Q: What does ML-r2SCAN give for In2AsSe in R-3m?
A: The bare plasma frequency ωpl is 5.9 eV.

Q: What does ML-r2SCAN give for Ca2Rh3Bi in P63/mmc?
A: The bare plasma frequency ωpl is 3.0 eV.

Task: estimate the ML-r2SCAN result for MnRu2Al3 in P4/mmm.
Answer: bare plasma frequency ωpl 4.1 eV

Task: estimate the ML-r2SCAN+rVV10 result for NiFeS2 in P-4m2.
Answer: bare plasma frequency ωpl 2.1 eV

Task: estimate the ML-r2SCAN result for VCoRuRh in Pmmm.
Answer: bare plasma frequency ωpl 5.1 eV

Task: estimate the ML-r2SCAN result for CaCdGe in P-62m.
Answer: bare plasma frequency ωpl 1.0 eV

Task: estimate the ML-r2SCAN result for AlCoNi9Mo2Ir in P4mm.
Answer: bare plasma frequency ωpl 3.0 eV

Task: estimate the ML-r2SCAN result for GdYAlGeIr2 in P42/n.
Answer: bare plasma frequency ωpl 2.7 eV

Task: estimate the ML-r2SCAN result for KPt3Mg in I4mm.
Answer: bare plasma frequency ωpl 3.9 eV

Task: estimate the ML-r2SCAN result for Ho5Ru19As12 in P-62m.
Answer: bare plasma frequency ωpl 1.9 eV

Q: What does ML-r2SCAN give for NbVAg6Pd8 in F-43m?
A: The bare plasma frequency ωpl is 2.8 eV.

Task: estimate the ML-r2SCAN result for Sr8AgSb4 in C2/m.
Answer: bare plasma frequency ωpl 1.0 eV